Approximate values from a learned model for real and hypothetical materials.

With ML-DFT (r2SCAN), we obtain for trigonal InYbGaBe₆ (space group P3̄1c, trigonal) an intraband plasma frequency of 3.54 eV. With ML-DFT (r2SCAN), we obtain for the (101̄) surface of monoclinic Ce₃SiTe₂ (space group C2/m, monoclinic) a surface energy per unit area of 0.59 J/m². Calculations on PdCoO₂ on a SiGe(110) substrate with ML-DFT (r2SCAN) yield an interface energy per unit area of -3.83 J/m². Calculations on the (100) surface of ZnCd2Se3 (space group Imm2) (from the bulk band edges) with ML-hybrid DFT (HSE06) yield a VBM depth below vacuum of 6.22 eV. With ML-DFT (r2SCAN), we obtain for a neutral Cu vacancy (V(Cu)) in tetragonal CuCo (space group P4/mmm, tetragonal) (Cu-rich) a formation energy E_f of 1.22 eV. With ML-hybrid DFT (HSE06), we obtain for Ni at the Na position (Ni(Na)) in monoclinic NaPbB₅O₉ (space group P2₁/c, monoclinic) (remark: further charges may be stable) a (0/1-) acceptor level above the valence band of 5.11 eV. Calculations on ErPt₂ on a ZnS(110) substrate with ML-DFT (r2SCAN) yield an interface energy per unit area of 0.16 J/m². Calculations on monoclinic Sr₂Ca₆NiF₂ (space group C2/m, monoclinic) with ML-r2SCAN+rVV10 yield an intraband plasma frequency of 2.24 eV. With ML-r2SCAN+rVV10, we obtain for monoclinic C₁₇H₁₉ClB₂S (space group Pc, monoclinic) a conduction-band effective mass of 5.1 mₑ. With ML-DFT (r2SCAN), we obtain for monoclinic Ta₆IrN (space group C2/m, monoclinic) an elastic shear modulus of 112 GPa. Calculations on amorphous Ga₂₁Si₁₅Te₂₇S₃₇ (at.%) with ML-r2SCAN+rVV10 (remark: a learned potential made the glass) yield an energy of formation of -0.45 eV atom⁻¹. Calculations on orthorhombic MoReB (space group Pna2₁, orthorhombic) with ML-DFT (r2SCAN) yield a ΔH_f of -0.29 eV atom⁻¹.